Estimates, from a fitted model

Columns: ML-estimated energy gap [electron volts]; ML-estimated shear modulus [gigapascals]; ML-estimated zero-frequency dielectric constant
Cd0.99Zn0.01In2S4: 2.3, 24, 12.5
Ho0.98Gd0.02N: 1.8, 130, 49.5
LuTmO3: 5.9, 80, 17.8
Fm-3m Zr0.8Y0.2O1.91: 5.0, 90, 27.3
CdSb2S4: 1.8, 14, 36.0
K2CsGaP2: 1.6, 11, 11.0
Zn0.06In1.94O3: 3.5, 63, 11.6
Cr3WO7: 2.0, 110, 16.1
Cs2NdCu1.9Co0.1S4: 1.7, 19, 11.3
Cs2Sb2PdSe6: 1.2, 9, 15.8
Ga1.25Sb0.75Te0.76Se2.24: 1.3, 16, 20.9
Ag6PO5Cl: 2.2, 15, 10.1
Rb3HgF5: 5.0, 10, 7.4
ordered Al0.25Ga0.75P: 2.3, 53, 10.7
Ca3Co2Cl2O5: 1.8, 39, 10.9
Cmce Br0.94Te0.06: 1.8, 4.3, 5.7
P-1 ClIn(IO3)4: 3.8, 16, 12.0
Li1.9Na0.1O13Ti6: 3.5, 54, 22.8
Na0.75Li0.25Si2Sb3: 0.9, 16, 16.8
BaAg2S0.3Te1.7: 1.3, 15, 14.9
Fm-3m K0.16Rb1.84AgBiBr6: 2.1, 8, 12.8
PSb: 0.8, 28, 34.1
KLi2AlO3: 6.0, 38, 8.6
EuCr2Te4: 0.43, 24, 16.5
Cu0.2Ag2.8AsS3: 2.0, 8, 20.1
Rh0.9In0.1I3: 1.2, 10, 7.7
Si3Fe2O8: 3.7, 51, 7.6
Rb2Ge3Mo3O16: 3.3, 29, 10.8
Ga1.83Fe0.17O3: 3.9, 78, 13.0
CsFe2Si0.2Bi0.8O5: 2.1, 33, 17.7
Zr0.76Na0.24S3: 1.9, 17, 10.0
KYO2: 6.1, 55, 11.9